Approximate values from a learned model.

## monoclinic In2Se5Si in No. 14
ML-r2SCAN+rVV10 results
predicted change in band gap per unit volumetric strain: 0.22 eV

## ZnO–GeO2–SnO2–Ga2O3 glass (46.6 mol% ZnO, 29.6 mol% GeO2, 18 mol% SnO2, 5.8 mol% Ga2O3)
ML-r2SCAN+rVV10 results
remark: a learned potential made the glass
bond length (mean): 1.944 Å

## SrCaAg2Fe2 in P-3m1
ML-r²SCAN results
R(650 nm): 55.1 %

## tetragonal COs2YZn2 in No. 123
ML-r²SCAN results
K: 183 GPa

## hexagonal BiC2GeV4 in No. 187
ML-r²SCAN results
imaginary part of the dielectric constant due to interband transitions at 1 eV: 44.3

## Ba13Nb2PdN14 in R-3
ML-r²SCAN results
predicted change in band gap per unit volumetric strain: -0.20 eV

## monoclinic Ba2CaGa5 in No. 12
ML-r²SCAN results
ratio of absorption cross-section to particle volume for a small sphere suspended in water at wavelengths of 700 to 1350 nm: 5.34 μm²/μm³

## orthorhombic BaNaO9P3 in No. 19, substitutional F impurity at the O site, optimal growth conditions for forming the defect
ML-r2SCAN with HSE06 band edges results
remark: further charges may be stable
formation energy in the -1 charge state with the Fermi level at the valence band maximum: 6.17 eV

## Al2SiO5(101)/Pd(001) interface
ML-r2SCAN+rVV10 results
interfacial spacing d: 1.58 Å

## MnRuRhBi in F-43m
ML-r²SCAN results
DOS(EF): 0.376 per eV per atom

## AgRh7Sb2 in I4/mmm
ML-r²SCAN results
ratio of absorption cross-section to particle volume for a small sphere suspended in water at wavelengths of 400 to 700 nm: 14.3 μm²/μm³

## cubic AgFe in No. 221
ML-r²SCAN results
Ranganathan–Ostoja-Starzewski anisotropy index: 2.9

## monoclinic As3GeIn4 in No. 6
ML-r²SCAN results
volume per atom: 26.6 Å³ per atom

## Fe8Co13Ge2C6 in Fm-3m
ML-r²SCAN results
mean sound speed: 3.95 km s⁻¹

## NaPtAsS2 in Cmc21
ML-r2SCAN shifted to the HSE06 gap results
refractive index n (λ → ∞): 3.03

## orthorhombic Ba3Ga4Mg in No. 59
ML-r²SCAN results
K: 27 GPa

## AlInP2(100) [zincblende (110)]/Si(110) junction, coincidence cell 2
ML-r2SCAN+rVV10 results
interface dipole (ID): -0.34 eV

## cubic Ag12Ge4Hf5Mo15 in No. 197
ML-r²SCAN results
largest phonon band gap: 13 cm-1

## tetragonal AsGeTl in No. 99
ML-r²SCAN results
C33: 47 GPa

## monoclinic Co5Pt6 in No. 10
ML-r²SCAN results
spin polarization ratio at the Fermi level: -54 %

## orthorhombic Au2LaSr in No. 38
ML-r²SCAN results
LSPR quality factor −ε′/ε″ (λ = 633 nm): 0.83

## triclinic Ag2CeK2S2Se2 in No. 2
ML-r²SCAN results
volume per atom: 26.1 Å³ per atom

## triclinic C10H13Cl2SrO4 in No. 2
ML-r2SCAN+rVV10 shifted to the HSE06 gap results
optical absorption edge at 1 μm⁻¹ (direct transitions only): 4.62 eV

## triclinic CuIn4Ir6Ta2Y in No. 1
ML-r²SCAN results
C12: 127 GPa